Output of a DFT surrogate for real and hypothetical materials

Formula  Symmetry  Case  Functional  Remark  Result
MgCr4Se8  F-43m  (110) surface  ML-r2SCAN meta-GGA  -  surface formation energy 0.46 J/m^2
Y<sub>3</sub>IrBa<sub>2</sub>Ge<sub>4</sub>(1 0 3)  No. 115  -  ML-r2SCAN meta-GGA  -  surface formation energy 0.81 J/m^2
amorphous La43Al41Ni16 oxynitride with 27% N  -  -  ML-r2SCAN meta-GGA  a learned potential made the glass  low-frequency dielectric constant 18.6
holmium iridium carbide (HoIr6C4)  P3_121  -  ML-r2SCAN, quasi-harmonic to first order  -  r2SCAN-calculated average linear thermal expansivity at T = 300 K 5.4 ppm/°C
amorphous SiO<sub>2</sub>/HfO<sub>2</sub> with a mixed-oxide dipole layer (50% Ga, 50% Eu)  -  -  ML-r2SCAN meta-GGA  a learned potential made the glass; this method failed a lab check; the HfO2 is largely crystalline  Vth change -0.210 V
YPb<sub>3</sub>/Si(110) stack, with segregated La  -  -  ML-r2SCAN meta-GGA  -  interfacial energy 0.02 J/m^2
La3GaP  C2/m  -  ML-r2SCAN+rVV10  -  estimated bandgap 0.00 eV
Ti<sub>7</sub>Sc  No. 225  neutral Sc vacancy, Sc-rich  ML-r2SCAN meta-GGA  -  formation energy 2.02 eV